Approximate values from a learned model for known or invented materials.

Crystal & Symmetry & Case & Theory & Remark & Result \\
\hline
CdCuLaSiS$_{4}$ & I$\bar{4}$ & - & ML-DFT-r2SCAN & without LO-TO splitting & highest phonon wavenumber at q = 0 (without LO–TO splitting) 503 cm-1 \\
IrNiZn$_{12}$LaCaSr$_{3}$ & Amm2 & - & ML-DFT-PBEsol & - & estimated electronic band gap 0.00 eV \\
a-Hf$_{13}$Se$_{53}$Te$_{34}$ & - & - & ML-r²SCAN with HSE06's shift & a learned potential made the glass; this method failed a lab check & estimated E$_{Tauc}$ 0.97 eV \\
lithium orthothioborate (Li$_{3}$BS$_{3}$) & Pnma & S monovacancy (V$_\text{S}$), in the growth regime where the defect forms most readily & ML-r²SCAN+rVV10 with HSE06 band edges & further charges may be stable & formation energy ΔE$_{f}$ with the Fermi level at the center of the bandgap 3.15 eV \\